ML-r2SCAN+rVV10 gives amorphous zirconium-antimony-tellurium-sulfur (20 at.% Zr, 24 at.% Sb, 25 at.% Te and 31 at.% S) (remark: a learned potential made the glass) an E-modulus of 30.9 GPa.
ML-r2SCAN+rVV10 predicts that amorphous B-Si-Na-Zr-O (cation ratio B:Si:Na:Zr = 48:28:17:7) (remark: a learned potential made the glass) has an E-modulus of 43.3 GPa.